Rough figures, taken from calculations and perturbed at random

ferroelectric orthorhombic HfO2, complex of C incorporated on the O sublattice and Ti incorporated on the Hf sublattice (C_O–Ti_Hf) by approximate HSE06 (remark: the host may rearrange around C_O–Ti_Hf(+6); C_O–Ti_Hf(+6) may not be converged; the host may rearrange around C_O–Ti_Hf(+4)) -> transition level above valence band (+6/+4) 2.64 eV